{"formula": "SrMoO4", "sg": "I41/amd", "case": "(110) surface, from the bulk band edges", "xc": "ML-DFT-HSE06", "VBM depth below vacuum [eV]": 8.81}
{"formula": "AsMn3O8P", "sg": "P4212, no. 90", "case": "(001) facet, from the bulk band edges", "xc": "ML-DFT-HSE06", "VBM depth below vacuum [eV]": 6.45}